Estimated by a model fitted to DFT

{"formula": "HfZrO4", "sg": "#7", "case": "N–Si complex (N_i–Si_Zr), an ordered alloy", "xc": "ML-HSE", "remark": "shallow levels aren't counted", "(3+/5+) thermodynamic transition level above the valence band edge [eV]": 1.04}
{"formula": "monoclinic HfO2", "sg": "P21/c", "case": "Al on Hf's site next to interstitial Mn", "xc": "ML-predicted HSE", "pairing energy for (Al_Hf-Mn_i)^{2-} from Al_Hf^{-} + Mn_i^{-} (> 0 is attractive) [eV]": 0.4}
{"formula": "4H-SiC", "sg": "P63mc", "case": "Ge on C's site next to interstitial F", "xc": "surrogate HSE", "pairing energy for (Ge_C-F_i)^{0} from Ge_C^{+} + F_i^{-} (> 0 is attractive) [eV]": 1.02}
{"formula": "alpha-Al2O3", "sg": "R-3c", "case": "Nb on Al's site next to interstitial O", "xc": "ML-predicted HSE", "pairing energy for Fermi energy at the valence band edge (> 0 is attractive) [eV]": -0.79}
{"formula": "beta-Si3N4", "sg": "#176", "case": "Ti–Ta complex (Ti_Si–Ta_Si)", "xc": "ML-predicted HSE", "pairing energy for (Ta_Si-Ti_Si)^{2-} from Ta_Si^{-} + Ti_Si^{-} (> 0 is attractive) [eV]": 0.34}
{"formula": "c-Si", "case": "Zn–Na complex (Zn_Si–Na_Si)", "xc": "ML-estimated HSE", "pairing energy for neutral pair from neutral constituents (> 0 is attractive) [eV]": 1.96}
{"formula": "2H-AlN", "case": "P–N complex (P_N–N_Al)", "xc": "ML-HSE", "remark": "shallow levels aren't counted", "(0/+) thermodynamic transition level below the conduction band edge [eV]": 3.5}
{"formula": "monoclinic ZrO2", "sg": "P21/c", "case": "As on O's site next to N on O's site", "xc": "ML-estimated HSE", "pairing energy for (As_O-N_O)^{4+} from As_O^{5+} + N_O^{-} (> 0 is attractive) [eV]": 2.97}
{"formula": "zinc-blende GaAs", "sg": "F-43m", "case": "B on Ga's site next to Mn on Ga's site", "xc": "ML-HSE", "pairing energy for (B_Ga-Mn_Ga)^{-} from B_Ga^{0} + Mn_Ga^{-} (> 0 is attractive) [eV]": 0.03}
{"formula": "tetragonal SrTiO3", "case": "Sb–Ga complex (Sb_Ti–Ga_Sr)", "xc": "ML-HSE", "pairing energy for (Ga_Sr-Sb_Ti)^{0} from Ga_Sr^{-} + Sb_Ti^{+} (> 0 is attractive) [eV]": 0.08}
{"formula": "wurtzite GaN", "sg": "#186", "case": "Be–O complex (Be_i–O_N)", "xc": "ML-HSE", "pairing energy for neutral pair from neutral constituents (> 0 is attractive) [eV]": 0.04}